Estimates, from a fitted model

# ML-estimated linear thermal expansion coefficient [ppm/°C]
CrSr5SiO6: 13.0
V0.8Mo0.2: 8.2
CoZn5O6: 5.8
GeNb2O6: 6.0
Y2Mg3O6: 10.4
Tb2Ti4O11: 8.5
La2RhNbO7: 8.9
ZnAl2Si3O10: 1.3
InTa2C: 7.9
BiHf2KO6: 6.7
Nb3Ga3Bi2O15: 5.9
Pb3Cr2Si3O12: 8.3
LiFeF4 (I41/a): 17.6
Zr6SmN9: 7.4
Al2SrH8: 15.5
Sn0.98Ge0.02Te: 19.0